crystal	symmetry	case	method	remark	result
amorphous Si8Sb4S88 (at.%)	-	-	ML-r2SCAN+D3	a learned potential made the glass	formation energy -0.12 eV/atom
amorphous Si0.45Y0.35B0.2O1.191N0.356	-	-	ML-r2SCAN with HSE06's shift	a learned potential made the glass; this method failed a lab check	predicted Tauc gap 5.05 eV
Pb2CaUO6	P21/c	(010) surface	ML-r²SCAN	-	surface energy 0.68 J/m²
amorphous Ca45Ge23Sb32 (at.%)	-	-	ML-r2SCAN+rVV10	a learned potential made the glass	Young's modulus 39.7 GPa
Ba2Zn2ClF7	P21/m, no. 11	-	ML-r²SCAN	-	formation energy -3.28 eV per atom
MoMg2 intermetallic	Pnma, no. 62	-	ML-r2SCAN, from the Fermi surface	-	mean plasma frequency 3.21 eV
ErAu/Si(110) interface	-	-	ML-r²SCAN	-	interface energy 0.49 J/m²
ordered CdSe0.25S0.75	R3m, no. 160	hydrogen in an interstitial position	ML-DD-RSH-CAM	further charges may be stable	transition level above valence band (+1/0) 2.21 eV
HfH2/InGaAs2(001) interface	-	-	ML-r²SCAN	-	interface energy 0.60 J/m²
scandium indium oxide Sc3InO6	R-3, no. 148	neutral oxygen monovacancy, oxygen chemical potential at its upper limit	ML-r2SCANh	-	formation energy 5.33 eV
Cs2LiCo(CN)6	P21/c, no. 14	(10-1)-oriented surface, from the bulk band edges	ML-HSE	-	ionization potential 9.05 eV
Os(0001) in contact with antifluorite-type Li2O(110)	-	-	ML-r2SCAN+rVV10 with HSE06 band edges	-	electron barrier 3.74 eV